# Neural-network predictions for materials that may not exist (not first-principles results)

formula & space group & case & method & remark & result \\
\hline
Lu(OH)₃ (lutetium(III) hydroxide) & R3̄ & (022̄1) slab & ML-r2SCAN meta-GGA & - & E_vac − E_VBM 5.78 eV \\
Y₂SiGeH₂ & Cc & - & ML-r2SCAN meta-GGA & - & shear modulus G 55 GPa \\
SnLu₃Se₂ & Immm & - & ML-r2SCAN meta-GGA & - & electrical resistivity at 300 K 23.9 μΩ·cm \\
Er2Sc6Al9Ni2 & P-6m2 & - & ML-r2SCAN meta-GGA & - & bulk modulus B 90 GPa \\
MoFeNaO₅ & P3m1 & - & ML-r2SCANh & - & predicted band-gap energy 2.96 eV \\
PaCoO₄ & I4₁md & - & ML-r2SCAN+U & - & static relative permittivity 31.1 \\
Ti₃C₂Cl₂/single-layer WSSe (S side down) junction & - & - & ML-r2SCAN+rVV10 & - & unrelaxed W_sep 0.29 J/m^2 \\
SiGe(100) contacted by ErH₂ & - & - & ML-r2SCAN meta-GGA & - & interface energy per unit area 0.40 J/m^2 \\
interface of GaSb with Al₀.₆₂₅In₀.₃₇₅P, coherently strained to (001)-oriented GaSb & - & - & ML-HSE06 + spin-orbit coupling & this method failed a lab check & valence band offset of GaSb with respect to In₀.₃₇₅Al₀.₆₂₅P 0.92 eV \\
melt-quenched amorphous magnesium boron zinc oxynitride (B/(Mg+B+Zn) = 0.14, Zn/(Mg+B+Zn) = 0.11, N/(N+O) = 0.41) & - & - & ML-r2SCAN+rVV10 & a learned potential made the glass & gravimetric density 3.01 g/cc \\
Hf3Ge2Pt3O2 & P42nm & - & ML-DFT (PBEsol) & - & electrical resistivity at 300 K 54 μΩ·cm \\
amorphous Y62Fe38 oxide & - & - & ML-r2SCAN with HSE06's shift & a learned potential made the glass; this method failed a lab check & predicted optical band gap (Tauc) 4.30 eV \\
pyrite-type osmium diselenide & - & - & ML-HSE06 hybrid DFT & - & high-frequency dielectric constant 13.2 \\
interface of AlAs with In₀.₆₈₇₅Al₀.₁₈₇₅Ga₀.₁₂₅P, coherently strained to (001)-oriented GaAs & - & - & ML-HSE06 + spin-orbit coupling & this method failed a lab check & valence band offset of AlAs with respect to In₀.₆₈₇₅Al₀.₁₈₇₅Ga₀.₁₂₅P -0.03 eV \\
Ni8Mg3Ga3Pd10 & R3m & - & ML-r2SCAN meta-GGA & - & shear modulus G 57 GPa \\
Mg₂Ge (magnesium germanide) & Ibam & (100) slab & ML-r2SCAN meta-GGA & - & surface formation energy 0.78 J/m^2 \\
tetragonal CuAl₂(101) contact on tetragonal KN₃(112) & - & - & ML-r2SCAN+rVV10 with HSE06 band edges & this method failed a lab check & n-type Schottky barrier 2.04 eV \\
K2TcF6 & P21/c & - & ML-r2SCAN+rVV10 & - & CBM effective mass 30 mₑ \\
RbGeBiBr₆ & Cmcm & - & ML-r2SCAN+rVV10 & - & hole eff. mass 1.94 mₑ \\
amorphous Ge32As25Sb9Te34 & - & - & ML-r2SCAN with HSE06's shift & a learned potential made the glass; this method failed a lab check & predicted optical band gap (Tauc) 0.44 eV \\
a-ZrO₂ on an InSb substrate & - & - & ML-r2SCAN with hybrid band edges, after melting in r2SCAN & this method failed a lab check & conduction band offset of ZrO₂ with respect to InSb 2.65 eV \\
HoNd₃O₆ & R3̄ & - & ML-HSE06 hybrid DFT & - & high-frequency dielectric constant 3.66 \\
interface of Sn₀.₀₆₂₅Ge₀.₉₃₇₅ with AlAs, coherently strained to (001)-oriented Si₀.₅₉₃₇₅Ge₀.₄₀₆₂₅ & - & - & ML-HSE06 + spin-orbit coupling & this method failed a lab check & valence band offset of Ge₀.₉₃₇₅Sn₀.₀₆₂₅ with respect to AlAs 1.38 eV \\
crystalline Au₃Ta gate electrode on a-Al₂O₃ & - & - & ML-r2SCAN meta-GGA & a learned potential made the glass; this method failed a lab check & metal gate effective work function 4.64 eV \\